Estimated by a model fitted to DFT

{"compound": "Fd-3m LaNi2(111) on C2/c Ta6S(001)", "method": "ML-predicted r2SCAN+rVV10", "interfacial work of separation [J/m^2]": 3.6}
{"compound": "C2/m MgV2O6(001) on I41/a BaAu2O4(110)", "method": "ML-predicted r2SCAN+rVV10", "interfacial work of separation [J/m^2]": 0.8}
{"compound": "tetragonal Fe2B (001)/orthorhombic HfSi (210) junction", "method": "ML-predicted r2SCAN+rVV10", "interfacial work of separation [J/m^2]": 4.1}
{"compound": "orthorhombic CdUO4 (010)/tetragonal HfGeO4 (001) junction", "method": "ML-predicted r2SCAN+rVV10", "interfacial work of separation [J/m^2]": 0.9}
{"compound": "orthorhombic WTe2 (001)/cubic Cr3Si (110) junction", "method": "ML-predicted r2SCAN+rVV10", "interfacial work of separation [J/m^2]": 2.1}
{"compound": "rhombohedral RbLuSe2 (10-14)/trigonal Ho2O2Se (01-11) junction", "method": "ML-predicted r2SCAN+rVV10", "interfacial work of separation [J/m^2]": 0.6}
{"compound": "niobium monoxide-structured NbO (110) covered by Sr (001)", "method": "ML-predicted r2SCAN+rVV10", "remark": "this method has passed no lab check, and failed one on pairs that react", "interfacial work of separation [J/m^2]": 1.7}
{"compound": "P-6m2 WC(10-10) on P-3m1 CaCd2As2(10-11)", "method": "ML-predicted r2SCAN+rVV10", "remark": "this method failed a lab check: work of separation", "interfacial work of separation [J/m^2]": 1.3}
{"compound": "tetragonal CuAu (110)/cubic RbF (100) junction", "method": "ML-predicted r2SCAN+rVV10", "remark": "this method failed a lab check: work of separation", "interfacial work of separation [J/m^2]": 0.4}
{"compound": "monoclinic NbTe2 (20-1)/orthorhombic Rb2S3 (110) junction", "method": "ML-predicted r2SCAN+rVV10", "remark": "this method failed a lab check: work of separation", "interfacial work of separation [J/m^2]": 0.3}
{"compound": "hexagonal LaCu2 (10-11)/orthorhombic SnS (100) junction", "method": "ML-predicted r2SCAN+rVV10", "remark": "this method failed a lab check: work of separation", "interfacial work of separation [J/m^2]": 1.2}
{"compound": "monoclinic NbSe3 (001)/tetragonal ZrS (001) junction", "method": "ML-predicted r2SCAN+rVV10", "interfacial work of separation [J/m^2]": 0.6}
{"compound": "monoclinic CoGe (100)/tetragonal CuMnAs (100) junction", "method": "ML-predicted r2SCAN+rVV10", "interfacial work of separation [J/m^2]": 2.6}
{"compound": "orthorhombic PtGe2 (010)/rhombohedral Ba2BiSbO6 (01-12) junction", "method": "ML-predicted r2SCAN+rVV10", "remark": "this method failed a lab check: work of separation", "interfacial work of separation [J/m^2]": 1.1}
{"compound": "F-43m TiPtGe(100) on I4/mmm BaO2(001)", "method": "ML-predicted r2SCAN+rVV10", "interfacial work of separation [J/m^2]": 0.9}
{"compound": "tetragonal Nb5Se4 (100)/tetragonal Y2BiO2 (103) junction", "method": "ML-predicted r2SCAN+rVV10", "interfacial work of separation [J/m^2]": 0.6}
{"compound": "orthorhombic Pd3Te2 (110)/tetragonal TeO2 (110) junction", "method": "ML-predicted r2SCAN+rVV10", "remark": "this method failed a lab check: work of separation", "interfacial work of separation [J/m^2]": 0.7}
{"compound": "cubic NdCd (111)/monoclinic TaSb2 (10-1) junction", "method": "ML-predicted r2SCAN+rVV10", "interfacial work of separation [J/m^2]": 2.1}
{"compound": "tetragonal Sn (110)/hexagonal Ti2AlN (0001) junction", "method": "ML-predicted r2SCAN+rVV10", "interfacial work of separation [J/m^2]": 3.2}
{"compound": "rhombohedral Al4C3 (0001)/rhombohedral MgAl2Se4 (0001) junction", "method": "ML-predicted r2SCAN+rVV10", "interfacial work of separation [J/m^2]": 0.3}
{"compound": "monoclinic Pd5B2 (201)/orthorhombic Li2PdO2 (011) junction", "method": "ML-predicted r2SCAN+rVV10", "remark": "this method failed a lab check: work of separation", "interfacial work of separation [J/m^2]": 1.3}
{"compound": "Pm-3m ScPt(111) on P42/mnm SnO2(100)", "method": "ML-predicted r2SCAN+rVV10", "remark": "this method failed a lab check: work of separation", "interfacial work of separation [J/m^2]": 2.7}
{"compound": "P4132 Nb3Al2C(100) on Pm-3m YZn(100)", "method": "ML-predicted r2SCAN+rVV10", "interfacial work of separation [J/m^2]": 3.4}
{"compound": "cubic Cu (110)/monoclinic MoTe2 (001) junction", "method": "ML-predicted r2SCAN+rVV10", "interfacial work of separation [J/m^2]": 1.3}